Surrogate-model predictions

YGe₃ (010) grown on WC (10-10) / ML-predicted r2SCAN+rVV10 / work of separation W_sep: 3.45 J/m2
Mo₂B (001) grown on KTaO₃ (100) / ML-predicted r2SCAN+rVV10 (remark: this method failed a lab check: work of separation) / work of separation W_sep: 1 J/m2